Surrogate-model predictions

Task: estimate the ML-estimated r2SCAN+rVV10 result for Nb5B6 (010) on top of tetragonal MoO2 (100).
Answer: interface separation energy 3.3 J/m²